Estimates, from a fitted model

# ML-estimated atomic volume [Å³ per atom]; ML-estimated Debye temperature [K]; ML-estimated formation enthalpy [eV atom⁻¹]; ML-estimated nanoindentation hardness [GPa]; ML-estimated bulk modulus [GPa]
Si14H14I6Sn: 22.2 199 -0.08 2.2 14.4
DyLi4TiSb3O13: 10.93 538 -2.40 7.0 126
Co5Ba5BrO13: 14.69 324 -2.10 6.2 99
H4PtC3Cl4O2: 16.10 177 -0.53 1.2 9.9
CF3ClO6: 13.92 193 -0.46 0.9 9.6
BC9I4O2Cl3F2: 20.7 152 -0.36 1.8 9.9
PtK2C4I2O4: 23.3 161 -0.99 1.7 14.1
OH5Tl2Cl: 15.66 142 -0.46 0.78 16.0